Crystal, Space group, Case, Method, Result
Fe2Al5, P63/mmc, (0001) surface, an ML model of the study of adsorption in HSE06 (starting from r²SCAN+rVV10's structures), adsorption energy E_ads of CO calculated with the HSE06 hybrid functional -1.25 eV
BaYGeC2, P1, (001) surface plane, ML-RPBE, DFT-RPBE adsorption energy E_ads of H -0.22 eV
BaCu2Ga3, Cmcm, (100) surface plane, ML-RPBE, DFT-RPBE adsorption energy E_ads of H -0.20 eV
VCrSi4, P2, (10-2) surface plane, ML-r2SCAN, r²SCAN adsorption energy of F -1.37 eV
Zr4Cd2O, C2/m, (20-1) surface plane, ML-r2SCAN, r²SCAN adsorption energy of H -1.13 eV
ZrMo2In2Mg2, P63/mmc, (0001) surface, ML-RPBE, DFT-RPBE adsorption energy E_ads of C 2.76 eV
Sc2Mn2O7, P3m1, (20-21) surface plane, ML-RPBE, E_ads of H2O (RPBE) -0.99 eV
Nb12N13, C2/m, (001) surface, ML-RPBE, E_ads of CO (RPBE) -0.83 eV
CuPd7Se8, Pm, (10-1) surface plane, ML-RPBE, E_ads of CH3 (RPBE) 0.91 eV
Li6Ge3Sb, C2, (100) surface plane, ML-RPBE, DFT-RPBE adsorption energy E_ads of H -0.06 eV
AgZn2AlS4, C2/m, (100) surface plane, an ML model of the study of adsorption in HSE06 (starting from r²SCAN's structures), adsorption energy E_ads of CO calculated with the HSE06 hybrid functional -0.25 eV
CdSb2O6, P42/mnm, (100) surface plane, an ML model of the study of adsorption in HSE06 (starting from r²SCAN's structures), DFT-HSE06 adsorption energy of atomic fluorine 1.46 eV
ClHC2O2, P21/c, (10-2) surface plane, an ML model of the study of adsorption in HSE06 (starting from r²SCAN's structures), adsorption energy E_ads of OH calculated with the HSE06 hybrid functional 1.80 eV
Nb8O9Br7, P1, (10-1) surface, an ML model of the study of adsorption in HSE06+D4 (starting from r²SCAN's structures), ΔE_ads(CO) at the HSE06-D4 level -1.05 eV
CRu2Be, Fm-3m, (311) surface, ML-RPBE, DFT-RPBE adsorption energy E_ads of H -0.52 eV
Ho6HfTi, R-3m, (01-18) surface plane, ML-r2SCAN, ΔE_ads(H2O) at the r²SCAN level -1.00 eV
Tl16Mo7WO48, P-1, (102) surface plane, an ML model of the study of adsorption in HSE06 (starting from r²SCAN's structures), DFT-HSE06 adsorption energy of atomic hydrogen -1.95 eV
Ru5Ge3, Pbam, (041) surface plane, an ML model of the study of adsorption in HSE06+D4 (starting from r²SCAN's structures), F adsorption energy (HSE06+D4) -0.41 eV
Sc4Se3S2, C2/m, (101) surface plane, ML-r2SCAN, r²SCAN adsorption energy of O -0.72 eV
Cu2Sn4SbTe2Se4, P-1, (001) surface plane, ML-RPBE, DFT-RPBE adsorption energy E_ads of N 1.72 eV
Sr2Ni2In, Immm, (001) surface plane, ML-RPBE, DFT-RPBE adsorption energy E_ads of H -0.33 eV
Mg2TiNb4V, Pm-3, (110) surface plane, an ML model of the study of adsorption in HSE06+D4 (starting from r²SCAN's structures), H adsorption energy (HSE06+D4) -1.14 eV
LaGd2W2, Pmm2, (010) surface plane, an ML model of the study of adsorption in HSE06+D4 (starting from r²SCAN+rVV10's structures), ΔE_ads(CO) at the HSE06-D4 level -2.81 eV
Ni4Pd, Cm, (021) surface plane, ML-r2SCAN, r²SCAN adsorption energy of O -0.04 eV